LaYCu6In4Cr4O24 [#195], neutral copper vacancy (VCu), Cu-rich by ML-r2SCAN -> E_form 2.11 eV
cubic Nb3Te (110)/trigonal GeO2 (10-11) stack by ML-r²SCAN+rVV10 with HSE06 band edges (remark: this method failed a lab check) -> Schottky barrier to the conduction band 0.30 eV
InAs0.9375P0.0625/In0.25Al0.75As0.8125Sb0.1875 on InP(001) by ML-HSE06+SOC (remark: this method failed a lab check) -> conduction band offset E_c(In0.25Al0.75As0.8125Sb0.1875) − E_c(InAs0.9375P0.0625) 1.02 eV
melt-quenched amorphous HfAlON (28 at.% Hf, 13.2 at.% Al, 24.7 at.% O and 34.1 at.% N) by ML-r²SCAN with HSE06's shift (remark: a learned potential made the glass; this method failed a lab check) -> predicted Tauc bandgap E_g 3.33 eV
Fm-3m TiC(100) on I-42d CuAlS2(101) by ML-r²SCAN+rVV10 with HSE06 band edges (remark: this method failed a lab check) -> Schottky barrier to the conduction band 2.02 eV
In9SeN7 [#156], (11-20) facet by ML-r2SCAN -> surface energy per unit area 0.91 J/m²
largely disordered Al3Ir on amorphous Al2O3 by ML-r2SCAN (remark: a learned potential made the glass; this method failed a lab check) -> effective work function of the metal on the dielectric 3.63 eV
2L-ThNI by ML-r²SCAN+rVV10 (remark: this method failed a lab check) -> work of adhesion (W_ad) 0.277 J/m²
P [#64], hydrogen interstitial defect (H_i), in the growth that favours it most by ML-r²SCAN+rVV10 with HSE06 band edges (remark: further charges may be stable) -> ΔH_f (E_F = E_VBM + E_g/2) 1.69 eV
Cd0.8125Zn0.1875Te/CdTe0.625S0.375 heterostructure, (001) orientation, at the in-plane lattice constant of ZnTe by ML-HSE06+SOC (remark: this method failed a lab check) -> conduction band offset E_c(CdS0.375Te0.625) − E_c(Zn0.1875Cd0.8125Te) -0.50 eV
Bi4IrTe2O [#10], (1 0 -1) facet by ML-r²SCAN+rVV10 -> surface energy per unit area 0.35 J/m²
Mg4GeC [P4/mmm] by ML-r2SCAN -> predicted bandgap energy 0.29 eV
C17H16N2O [P1], C vacancy by ML-r²SCAN+rVV10 with HSE06 band edges (remark: further charges may be stable) -> (0/−) thermodynamic transition level above the valence band edge 3.54 eV
MgZn7Se8 [#216], zinc-site aluminum (AlZn) by ML-DD-RSH-CAM (remark: further charges may be stable) -> (+/0) thermodynamic transition level above the valence band edge 3.12 eV
C4HBr2NO2 [#14], at 300 K by ML-r²SCAN+rVV10 -> isotopically pure lattice thermal conductivity 1.42 W/m·K
WNi4 on an AlGaSb2 (110) substrate by ML-r2SCAN -> interfacial energy 0.54 J/m²
Pd, dilute limit of Ag doping by ML-r2SCAN -> ΔH_sol (elemental solute reference) -0.01 eV
Ho2Au2Pb [#65], (0 0 1) facet by ML-r2SCAN -> work function φ 3.80 eV
CaTiO3 [P21/c], Cl on O's site by ML-HSE06 (remark: further charges may be stable) -> (0/−) thermodynamic transition level above the valence band edge 4.73 eV
melt-quenched amorphous S-Ge-Si (25 at.% Ge and 16 at.% Si, balance S) by an ML model of a learned potential -> mass density (ρ) 2.50 g cm⁻³
Sr3MgSiN4 [Pnna] by ML-r2SCAN -> κ_L (avg., isotopically pure, 300 K, r2SCAN-BTE) 4.1 W/m·K
melt-quenched amorphous tantalum lanthanum silicon oxide (La/(Ta+La+Si) = 0.33, Si/(Ta+La+Si) = 0.27) by ML-r2SCAN (remark: a learned potential made the glass) -> ΔE_form -3.23 eV atom⁻¹
Na2Gd2MgSi4O12F2 [P21/c] by ML-r²SCAN+rVV10 -> B_0 103 GPa
C13H11FO4 [P-1] by ML-r²SCAN+rVV10 -> conduction-band effective mass 7.1 m_e